According to ML-r2SCAN, Li2MgGeS4 (space group I-4) has an ionic permittivity of 2.61.

At the ML-r²SCAN+rVV10 level, K(110) on TaB(111) (CrB structure) shows a spacing of 2.70 Å.